formula & symmetry & method & largest thickness coupling k2 [%] \\
\hline
Ga(BrO$_{3}$)$_{3}$ & #173 & ML-r2SCAN meta-GGA & 20.51 \\
Ba$_{3}$CrN$_{4}$ & #31 & ML-r2SCAN meta-GGA & 6.39 \\